{"compound": "fcc gallium", "system": "dilute-limit Mo incorporation", "method": "ML-r²SCAN", "dissolution energy from the elemental solute [eV]": 0.18}
{"compound": "orthorhombic Al3Ag5Sn19Pt6", "space_group": "Amm2", "method": "ML-r²SCAN", "incompressibility [GPa]": 84}